| Crystal | Theory | Remark | Valence band offset Ev(first layer) − Ev(second layer) [eV] |
|---|---|---|---|
| In0.75Al0.1875Ga0.0625As/AlAsSb (Sb fraction 0.75) heterojunction on a (001) InP substrate | ML-HSE06+SOC | this method failed a lab check | -0.30 |
| AlGaP (Al fraction 0.625)/gallium arsenide heterojunction on a (001) GaAs substrate | ML-HSE06+SOC | this method failed a lab check | -0.68 |
| InGaAs (In fraction 0.5)/In0.875Ga0.125As0.375P0.625 heterojunction on a (001) InP substrate | ML-HSE06+SOC | this method failed a lab check | 0.23 |
| In0.6875Al0.3125As0.625P0.375/In0.25Ga0.75As0.9375Sb0.0625 heterojunction on a (001) InP substrate | ML-HSE06+SOC | this method failed a lab check | -0.44 |